Machine-learning estimates for real and hypothetical materials.

ML-DD-RSH-CAM gives interstitial O in β-BaB2O4 (remark: further charges may be stable) a transition level above valence band (+1/0) of 2.48 eV. ML-DD-RSH-CAM predicts that a N antisite on the Ga site in Ga7BN8 (#8) (remark: further charges may be stable) has a transition level above valence band (+1/0) of 2.09 eV. ML-HSE06 predicts that a N atom occupying an O lattice site in LaSr2Sb3O11 (#201) (remark: further charges may be stable) has a transition level above valence band (+1/0) of 1.12 eV. ML-r2SCAN with HSE06 band edges predicts that O vacancy in InTaO4 (C2/m) (remark: further charges may be stable) has a transition level above valence band (+1/0) of 3.35 eV. ML-HSE06 gives interstitial Zn in CdZnO2 (Pna21) (remark: further charges may be stable) a transition level above valence band (+1/0) of 1.60 eV. ML-r2SCAN+rVV10 with HSE06 band edges gives interstitial H in Bi2Te2S (R-3m) (remark: further charges may be stable) a transition level above valence band (+1/0) of 0.71 eV. ML-HSE06 gives S on P's site in PtSi3P2 (P1) (remark: further charges may be stable) a transition level above valence band (+1/0) of 0.97 eV. ML-r2SCAN with HSE06 band edges predicts that a Nb atom occupying a Hf lattice site in Hf3N4 (#220) (remark: further charges may be stable) has a transition level above valence band (+1/0) of 1.75 eV. ML-r2SCAN with HSE06 band edges predicts that a N atom occupying an O lattice site in ZnO (#186) (remark: further charges may be stable) has a transition level above valence band (+1/0) of 0.64 eV. ML-HSE06 predicts that a Li atom occupying a Mg lattice site in Mg3Cs4F10 (#64) (remark: further charges may be stable) has a transition level above valence band (+1/0) of 0.51 eV. ML-HSE06 gives Bi on S's site in Er2MgS4 (Fd-3m) (remark: further charges may be stable; 4f levels left out) a transition level above valence band (+1/0) of 1.49 eV. ML-HSE06 gives an O vacancy in NbLaNaAgO5 (#129) (remark: further charges may be stable) a transition level above valence band (+1/0) of 2.33 eV.